Surrogate-model predictions

## RuGe(100) covered by Mo(100)
ML-r2SCAN+rVV10 results
remark: this method failed a lab check: work of separation
work of separation: 4.3 J/m²

## AlTi$_4$N$_3$(0001) covered by Y$_2$C(0001)
ML-r2SCAN+rVV10 results
work of separation: 3 J/m²

## RhTe(10-10) covered by YB$_6$(110)
ML-r2SCAN+rVV10 results
work of separation: 1.8 J/m²

## CuGaTe$_2$(110) covered by PrOBr(001)
ML-r2SCAN+rVV10 results
work of separation: 0.2 J/m²

## MoB$_2$(10-14) covered by BaMoO$_3$(100)
ML-r2SCAN+rVV10 results
work of separation: 2.2 J/m²

## R-3m Ti5Al2C3(0001) on Fm-3m Ag(111)
ML-r2SCAN+rVV10 results
work of separation: 3.3 J/m²

## Bi$_4$Se$_3$(0001) covered by TiW(100) [bcc (100)]
ML-r2SCAN+rVV10 results
work of separation: 2.7 J/m²

## P(010) covered by Pd$_2$Ge(10-10)
ML-r2SCAN+rVV10 results
remark: this method failed a lab check: work of separation
work of separation: 1.3 J/m²